Ag4Au3PdSr2 (space group Amm2, #38)
functional: ML-DFT-r2SCAN
Re(ε) at 633 nm: -7.6